compound; symmetry; theory; remark; result
KZrSnF7; Pmna; ML-DFT-r2SCAN; without LO-TO splitting; highest zone-center phonon frequency 568 cm-1
amorphous Si61Al39 oxynitride with 33% N; -; ML-DFT-r2SCAN; a learned potential made the glass; formation energy -2.29 eV/atom
monoclinic PtPd₃Hf₄; Pm; ML-DFT-r2SCAN; -; plasma frequency 3.00 eV
LiTiClO6; R-3; ML-DFT-HSE06; -; estimated band gap 4.24 eV